# Output of a DFT surrogate for materials that may not exist (not calculations)

scandia (Sc$_{2}$O$_{3}$) (P2$_{1}$/c), Zr$_\text{Sc}$, in the growth limit that most favours this defect by ML-r2SCAN with HSE06 band edges (remark: further charges may be stable) → formation energy with Fermi level in mid gap -1.3 eV
aluminium phosphate (AlPO$_{4}$) (P4$_{2}$/m), (100) surface plane by ML-DFT (r2SCAN) → adsorption energy of H by r2SCAN 1.0 eV
ZnS(001)–ZrRu interface by ML-DFT (r2SCAN) → interface energy 0.3 J/m²
ordered Ge$_{0.25}$Sn$_{0.75}$ (I4/mmm) by ML-DFT (r2SCAN) → plasma frequency 8.3 eV
CaAgSeBr (R-3m), Te on Br's site, in the growth that favours it most by ML-r2SCAN+rVV10 with HSE06 band edges (remark: further charges may be stable) → formation energy with Fermi level in mid gap 0.9 eV
SiAsO (P-1) by ML-r2SCAN+rVV10 → bulk modulus 36 GPa
C$_{28}$H$_{34}$N$_{4}$O$_{4}$(201) surface (P$\bar{1}$) by ML-DFT (r2SCAN) → surface energy 0.1 J/m²
PdAuSb$_{3}$ (Pm) by ML-DFT (r2SCAN) → resistivity at 300 K 23 μΩ cm
LiTl2PaS4 (P2/m), Tl on Pa's site by ML-hybrid DFT (HSE06) (remark: further charges may be stable) → transition level above valence band (+1/0) 0.2 eV
Li3IrH6 (Pnma) by ML-r2SCAN+rVV10 → mean electron effective mass 0.7 electron masses
Sc6Au5Zn (Cmmm), (110) surface by ML-r2SCAN+rVV10 → surface energy 1.6 J/m²
PdGe$_{7}$V$_{8}$O$_{32}$ (Fmm2) by ML-r2SCAN+U → bulk modulus 252 GPa